ML-r²SCAN gives Al3CoIr3 (space group C2/c) a predicted energy gap of 0.00 eV. ML-r2SCAN+rVV10 predicts that CsSrSb (space group Pnma) has a predicted energy gap of 1.81 eV. ML-r²SCAN predicts that LiAs$_{3}$O$_{8}$ (space group Pm) has a predicted energy gap of 1.70 eV. ML-r²SCAN predicts that Cd$_{2}$ZnBeS$_{4}$ (space group Pc) has a predicted energy gap of 2.54 eV. ML-r2SCAN+U gives FrTi$_{3}$F$_{9}$ (space group C2/m) a predicted energy gap of 0.04 eV. ML-r2SCAN+rVV10 predicts that CsPb$_{3}$Br$_{7}$ (space group C2/m) has a predicted energy gap of 2.98 eV. ML-r2SCAN+rVV10 gives Sc$_{2}$Mg$_{3}$ (space group I4/mmm) a predicted energy gap of 0.00 eV. ML-r²SCAN predicts that Ca$_{3}$RhZn$_{8}$ (space group R3m) has a predicted energy gap of 0.00 eV. ML-r²SCAN predicts that Al$_{2}$SiO$_{5}$ (space group Cc) has a predicted energy gap of 6.41 eV. ML-r²SCAN gives SrMgIn$_{2}$As$_{8}$ (space group R$\bar{3}$m) a predicted energy gap of 0.00 eV. ML-r²SCAN gives SnTe$_{3}$ (space group R$\bar{3}$m) a predicted energy gap of 0.00 eV. ML-r²SCAN predicts that Cs$_{6}$Rb$_{3}$Hf$_{4}$Zr$_{4}$Sn (space group Cm) has a predicted energy gap of 0.00 eV. ML-optB86b-vdW gives Sr$_{5}$O$_{4}$ (space group I4/mmm) a predicted energy gap of 0.00 eV. ML-r²SCAN predicts that ZrNb2P (space group Cmcm) has a predicted energy gap of 0.00 eV. ML-r2SCAN+rVV10 predicts that AuScTe3 (space group P21/m) has a predicted energy gap of 0.00 eV. ML-r²SCAN predicts that Zr$_{7}$TaFe$_{2}$O$_{18}$ (space group P1) has a predicted energy gap of 0.50 eV.